README: all listed values are machine-learned estimates of what the stated method would give and should not be cited as calculations or measurements. Some random noise has been added.

Estimated HSE06 puts the pair stabilization energy (energy saved by combining two neutral defects into a neutral complex) for the nearest-neighbour pair of substitutional Br on the As site and an interstitial N atom in AlAs (F-43m) at 1.92 eV.
The defect binding energy (pair and separate parts all uncharged, positive means bound) that estimated HSE06 assigns to one Li atom in an interstitial position paired with Be at a site normally held by Al at nearest-neighbour distance in AlN is 5.18 eV.
Modelling the first-neighbour pair formed by an extra Cl atom on the monolayer and the As_Se substitutional defect in monolayer WSe2 with estimated HSE06, one finds that the neutral complex binding energy is about 1.5 eV.
Estimated pairwise binding energy for N occupying one O site immediately neighbouring a single Au interstitial in bixbyite Y2O3 (remark: all defects neutral) (estimated HSE06): 1.95 eV.
Based on estimated HSE06, the pair stabilization energy (energy saved by combining two neutral defects into a neutral complex) for F at a site normally held by As directly beside an extra Ta atom between lattice sites in zinc-blende AlAs is estimated at 2.3 eV.
Evaluating the defect binding energy (pair and separate parts all uncharged, positive means bound) for the nearest-neighbour pair of the Mo-on-La substitution and substitutional Sr on the La site in LaAlO3 (R-3c) with estimated HSE06 gives 0.83 eV.
In this work, the defect binding energy (pair and separate parts all uncharged, positive means bound) for interstitial Zr with one Pt atom in an interstitial position as its nearest neighbour in C (Fd-3m) at the estimated HSE06 level is 4.3 eV.
